Approximate values from a learned model for materials that may not exist.

When CuZnMnSrO4 [I-4] is calculated with ML-r²SCAN+rVV10 (remark: without LO-TO splitting), the highest optical phonon frequency at Γ is 632 cm⁻¹.

When BaTiGe2O7 [C2] is calculated with ML-r2SCAN (remark: without LO-TO splitting), the highest optical phonon frequency at Γ is 865 cm⁻¹.